To the reader: each result here is what a machine-learned model estimates the named functional would give, not a calculation or measurement. Some random noise has been added.

At the ML-predicted DFT-r2SCAN level, the segregation energy (minimum dopant energy over interface sites minus its energy within the semiconductor) for a substitutional N atom where Mo (bcc) meets Si(110) (remark: an idealized interface) is -2.2 eV.
System: a vacancy of O next to interstitial Au in cubic Sc2O3 (Ia-3); functional: ML-predicted DFT-HSE06; association energy for neutral defects (energy released on pairing): 5.8 eV.
The value we adopt for the ML-predicted DFT-r2SCAN energy of segregation (dopant at the optimal interface site minus dopant in the semiconductor) of the Pd_i defect sitting between the Zr$_{0.7}$La$_{0.3}$O$_{1.85}$ film and the Si(100) surface (remark: an idealized interface; a learned potential made the glass) is -0.5 eV.
ML-predicted DFT-HSE06 E_bind (neutral pair from neutral constituents, positive means attraction) for a vacancy–nickel defect pair (V(Si)–Ni(i)) in Si: 3.73 eV.
When one Mg atom in place of a host Si atom at an interface site in the Sr$_5$Ge$_3$/Si(110) stack (remark: an idealized interface) is treated with ML-predicted DFT-r2SCAN, the best-site segregation energy (interface minus semiconductor interior) is -2.98 eV.
Within ML-predicted DFT-HSE06, the pair binding strength (energy by which the neutral pair lies below its separate neutral constituents) for the W adatom with As at a site normally held by Mo as its nearest neighbour in 1L MoS$_2$ comes to 2.9 eV.
